Estimates from a network trained on simulations for possibly hypothetical materials.

Within ML-DFT-HSE06, AgFeAsO4 (space group Pnma) is found to have an estimated band gap of 1.85 eV.
YCoGe2(010) surface (space group Cmcm) was studied in ML-RPBE, where its adsorption energy of S by RPBE equals -1.67 eV.
Hg3NpS2Cl6 (space group C2/m) was studied in ML-r2SCAN+rVV10, where its formation energy equals -1.21 eV/atom.
A (10-10)-oriented surface of PtSnO4(CO2) (space group P63mc) (from the bulk band edges) was studied in ML-DFT-HSE06, where its ionization potential equals 8.80 eV.
Within ML-r2SCAN+rVV10, P4/mbm YB4(100) on P-6m2 WC(10-10), fit 2 (remark: this method failed a lab check) is found to have a work of separation of 2.89 J/m².
amorphous Ge0.61Zn0.23Hf0.09Ga0.07O1.735 was studied in ML-r2SCAN+rVV10 (remark: a learned potential made the glass), where its Young's modulus equals 77 GPa.
Within ML-DFT-r2SCAN, Zn6SnO8 (space group Fm-3m) is found to have a static dielectric constant of 17.3.
NaInBr4 (space group P-42c) was studied in ML-r2SCAN+rVV10, where its hole mass equals 3.11 m_e.
Carbon vacancy migration in Zr4C3P (space group P63/mmc) (path: the easiest) was studied in ML-r2SCAN on a learned potential's paths, where its migration barrier equals 3.47 eV.
Zn2Ni4GeRu2C (space group P4/mmm) was studied in ML-DFT-r2SCAN, where its plasma frequency equals 2.44 eV.
Within ML-r2SCAN+rVV10, Pb2TeCl2 (space group Pnma) is found to have an electron effective mass of 0.46 m_e.
Within ML-DD-RSH-CAM, a Si_{Al} center in Ac3AlO6 (space group Cmc21) (remark: further charges may be stable) is found to have a transition level above valence band (+1/0) of 6.18 eV.
Within ML-r2SCAN+rVV10, trigonal Ge2Sb2Te5 (0001) on an α-AlAsO4 (01-12) substrate (remark: this method failed a lab check) is found to have a work of separation of 0.32 J/m².
KTaTi4Hg2Pd6 (space group Cm) was studied in ML-DFT-r2SCAN, where its formation energy equals -0.39 eV/atom.
Within ML-r2SCAN+rVV10 with HSE06 band edges, Zn (0001)/1L WSSe (S side down) (remark: this method failed a lab check) is found to have an electron barrier of 0.37 eV.
Within ML-r2SCAN+rVV10, Pd3Sc2S6 (space group Im-3m) (remark: without LO-TO splitting) is found to have a highest zone-center phonon of 384 cm-1.
CaBiO2I (space group Cmcm) (calculated at 300 K) was studied in ML-DFT-r2SCAN, where its isotopically pure lattice thermal conductivity equals 3.07 W/(m K).
Within ML-r2SCAN+rVV10, a two-layer PbAs2Te4 slab (remark: this method failed a lab check) is found to have a work of separation of 0.342 J/m².
a Si0.4Pb0.6O2/1L WSe2 stack was studied in ML-r2SCAN with hybrid band edges (remark: a learned potential made the glass; this method failed a lab check), where its electron barrier equals 0.49 eV.
Within ML-r2SCAN+U, a neutral O vacancy in La2RhGaO6 (space group P21/c) (O-rich) is found to have a formation energy of 4.13 eV.
trigonal MgBr2 (0001) on an orthorhombic PbZrO3 (011) substrate was studied in ML-r2SCAN+rVV10 (remark: this method failed a lab check), where its work of separation equals 0.24 J/m².
Within ML-r2SCAN+rVV10, rhombohedral RbLaO2 (10-14) on an orthorhombic SrCO3 (101) substrate (remark: this method failed a lab check) is found to have a work of separation of 0.66 J/m².
ordered Mg0.75Cd0.25Se (space group P-4m2) was studied in ML-r2SCAN+rVV10, where its static dielectric constant equals 7.3.
A N_{O} center in BaZnTe2O7 (space group Ama2) (in the growth environment that most promotes this defect) was studied in ML-r2SCAN with HSE06 band edges (remark: further charges may be stable), where its formation energy with Fermi level in mid gap equals 3.80 eV.
Within ML-DFT-HSE06, ZnAl2Te2Se2 (space group P1) is found to have an electronic permittivity of 6.46.
Cd3Si5Hg2As10 (space group Pm-3m) was studied in ML-HSE06 with spin-orbit coupling where it matters, averaged at 300 K, where its mean hole mass in HSE06 equals 0.35 mₑ.
Within ML-DFT-r2SCAN, amorphous Zr57Al34Nb9 oxide (remark: a learned potential made the glass) is found to have a static dielectric constant of 18.9.
amorphous Sn61Al39 oxide was studied in ML-r2SCAN+rVV10 (remark: a learned potential made the glass), where its formation energy equals -2.24 eV/atom.
Ti3VZnInSn (space group Amm2) was studied in ML-DFT-r2SCAN, where its estimated band gap equals 0.00 eV.
V3Sn (space group Pm-3n) was studied in ML-r2SCAN+rVV10, where its bulk modulus equals 131 GPa.
The interchange of one Mo atom and one Sc atom in YSc3Al4Mo3O (space group R-3m) (charge: 0) was studied in ML-DFT-r2SCAN, where its energy to exchange two nearby atoms equals 1.78 eV.
Within ML-r2SCAN+rVV10, a neutral Te vacancy in LiThCoTeS5 (space group Pc) (Te-rich) is found to have a formation energy of 0.95 eV.